# Output of a DFT surrogate (not first-principles results)

GaHfTaN4 (Pna21) was studied in ML-r²SCAN, quasi-harmonic to first order, where its average linear CTE at 300 K (r2SCAN) equals 5 10⁻⁶/K.